Predictions of a model fitted to DFT (not first-principles results):

Within ML-r²SCAN, Sr$_{3}$Rh$_{2}$AsGe in I4/mmm is found to have a longitudinal sound velocity of 4.0 km/s. Ag$_{3}$Au$_{12}$As in P4/mmm was studied in ML-r²SCAN, where its interband ε$_{2}$ at 1.5 eV equals 16. strontium (001) on a diplatinum silicide (112) substrate was studied in ML-r2SCAN+rVV10 (remark: this method failed a lab check), where its adhesion energy W$_{ad}$ (capped at twice the metal's surface energy) equals 0.8 J/m2. Within ML-r²SCAN, Ti$_{8}$N$_{5}$ in R$\bar{3}$m is found to have a specific heat at constant volume at 298 K of 0.54 kJ/(kg K). Pt2AuZn2 in P4/mbm was studied in ML-r²SCAN, where its unscreened intraband plasma energy equals 6.5 eV. Within ML-r2SCAN+rVV10, orthorhombic LaOS (110) covered by tetragonal hafnium oxide (101) is found to have a shortest interfacial contact distance of 2.3 angstrom. Cr$_{2}$Mo$_{5}$ in R$\bar{3}$m was studied in ML-r²SCAN, where its interband ε$_{2}$ at 1.25 eV equals 41. Within ML-r²SCAN, a neutral C vacancy in Y5C2As4 in C2/m is found to have a change in total cell magnetization due to one vacancy of 0.00 μ_B. Zn$_{3}$ScAlO$_{6}$ in R3m was studied in ML-r²SCAN, where its Debye temperature from the mean phonon frequency equals 710 K. orthorhombic SrN$_{6}$ (113) covered by cubic indium arsenide (110) was studied in ML-r2SCAN+rVV10, where its interface dipole potential step ΔV equals 0.4 eV. Within ML-r²SCAN, SrIr4P2 in P42/mnm is found to have an energy width ΔE of the hyperbolic window of 0.00 eV. Zn at the Al position in aluminum tungstate (Al$_{2}$W$_{3}$O$_{12}$) in Pbcn (under the most favorable growth conditions for the defect) was studied in ML-r2SCAN with HSE06 band edges (remark: further charges may be stable), where its defect formation energy of the 0 charge state for E$_{F}$ at the valence band edge equals 2.2 eV.